Formula & Symmetry & System & Theory & Remark & Result \\
\hline
MgFe$_{7}$S$_{8}$ & #216 & Mg$_{\mathrm{i}}$ diffusion, ion charge: 2, path: the easiest & ML-r2SCAN+rVV10 on a learned potential's paths & - & migration energy 0.73 eV \\
Y2InSi2 & Cmmm & - & ML-r2SCAN meta-GGA & - & estimated energy band gap 0.00 eV \\
GdCo$_{5}$P$_{3}$ & #62 & - & ML-r2SCAN meta-GGA & - & shear modulus G 108 GPa \\
La$_{6}$S$_{5}$ & #12 & - & ML-HSE06 hybrid DFT & - & estimated energy band gap 0.00 eV \\
Ti$_{3}$Ir$_{7}$ & #12 & (201) surface plane & ML-r2SCAN meta-GGA & - & work function Φ 4.63 eV \\
La$_{3}$Cu$_{3}$Bi$_{4}$ & #220 & C substituting for Bi, in the growth regime where the defect forms most readily & ML-r2SCAN+rVV10 with HSE06 band edges & further charges may be stable & E$_{form}$ (E$_{F}$ at midgap) 4.09 eV \\
Si$_{0.78}$B$_{0.1}$Al$_{0.07}$Zr$_{0.05}$O$_{0.958}$N$_{0.638}$ glass & - & - & ML-r2SCAN meta-GGA & a learned potential made the glass & dielectric constant κ (static) 6.25 \\
Ru alloyed with Hf (T = 450 K) & - & - & ML-r2SCAN meta-GGA & - & GB segregation free energy -0.49 eV \\